Surrogate-model predictions

{"formula": "Pd2B (101) covered by SrPd2 (110)", "xc": "estimated r²SCAN+rVV10", "work of separation [J/m²]": 2.88}
{"formula": "P-3m1 MgI2(0001) on Fd-3m C(111)", "xc": "estimated r²SCAN+rVV10", "work of separation [J/m²]": 0.66}
{"formula": "rhombohedral InSe (0001) covered by LuIr2 (111)", "xc": "estimated r²SCAN+rVV10", "remark": "this method failed a lab check: work of separation", "work of separation [J/m²]": 1.69}
{"formula": "TbAs (100) covered by LuMg (110)", "xc": "estimated r²SCAN+rVV10", "work of separation [J/m²]": 1.94}
{"formula": "Tm2O3 (110) covered by AlAsO4 (01-12)", "xc": "estimated r²SCAN+rVV10", "work of separation [J/m²]": 1.74}
{"formula": "fluorite-type ThO2 (110) with a Pb (001) overlayer", "xc": "estimated r²SCAN+rVV10", "remark": "this method failed a lab check: a work of adhesion's change between two substrates", "work of separation [J/m²]": 0.56}
{"formula": "BeO (10-10) covered by FeGa3 (111)", "xc": "estimated r²SCAN+rVV10", "work of separation [J/m²]": 0.81}
{"formula": "ZnTe (110) covered by Ca2Ta2O7 (110)", "xc": "estimated r²SCAN+rVV10", "work of separation [J/m²]": 0.39}
{"formula": "TlBr (110) covered by Y2BiO2 (001)", "xc": "estimated r²SCAN+rVV10", "remark": "this method failed a lab check: work of separation", "work of separation [J/m²]": 1.43}
{"formula": "TmOI (001) covered by GdNbO4 (010)", "xc": "estimated r²SCAN+rVV10", "work of separation [J/m²]": 0.24}
{"formula": "Cr3C2 (101) covered by Ti (10-10)", "xc": "estimated r²SCAN+rVV10", "work of separation [J/m²]": 5.77}
{"formula": "P63/mmc ZrNi3(10-10) on Im-3m W(111)", "xc": "estimated r²SCAN+rVV10", "work of separation [J/m²]": 4.47}
{"formula": "NdGaO3 (100) covered by Zr5Si3 (10-10)", "xc": "estimated r²SCAN+rVV10", "remark": "this method failed a lab check: work of separation", "work of separation [J/m²]": 3}
{"formula": "Ta2C (0001) covered by Pt2Si (101)", "xc": "estimated r²SCAN+rVV10", "work of separation [J/m²]": 4.17}
{"formula": "Ni3N (10-11) covered by Y2BiO2 (103)", "xc": "estimated r²SCAN+rVV10", "work of separation [J/m²]": 2.31}
{"formula": "NaBr (100) covered by Fe (110)", "xc": "estimated r²SCAN+rVV10", "remark": "this method failed a lab check: work of separation", "work of separation [J/m²]": 0.37}
{"formula": "BeO (10-10) covered by CaSe (100)", "xc": "estimated r²SCAN+rVV10", "work of separation [J/m²]": 1.2}
{"formula": "NbFeSb (110) covered by Fe (100)", "xc": "estimated r²SCAN+rVV10", "remark": "this method failed a lab check: work of separation", "work of separation [J/m²]": 3.51}
{"formula": "Cmcm DyCl3(021) on P-3m1 Cs2PtC2(10-10)", "xc": "estimated r²SCAN+rVV10", "work of separation [J/m²]": 0.4}
{"formula": "I41/amd MoB(001) on P6/mmm AlB2(10-11)", "xc": "estimated r²SCAN+rVV10", "work of separation [J/m²]": 2.99}
{"formula": "Fd-3m C(111) on F-43m YPtSb(110)", "xc": "estimated r²SCAN+rVV10", "work of separation [J/m²]": 3.32}
{"formula": "body-centered cubic W (110) covered by ScNi2 (100)", "xc": "estimated r²SCAN+rVV10", "work of separation [J/m²]": 4.33}
{"formula": "LiOH (001) covered by Pd (100)", "xc": "estimated r²SCAN+rVV10", "remark": "this method failed a lab check: work of separation", "work of separation [J/m²]": 0.54}
{"formula": "Pnna BiTaO4(010) on P3121 GaPO4(10-10)", "xc": "estimated r²SCAN+rVV10", "work of separation [J/m²]": 0.25}